Estimated by a model fitted to DFT

4H-SiC, selenium in place of one carbon atom beside chlorine substituting for carbon
functional: ML-HSE06
remark: shallow levels aren't counted
+3/+2 level relative to the VBM: 1.81 eV

wurtzite GaN [P63mc], interstitial Cl and one Nb atom in place of a host Ga atom side by side
functional: estimated HSE06
remark: shallow levels aren't counted
energy of the +3/+2 transition above the valence band top: 1.3 eV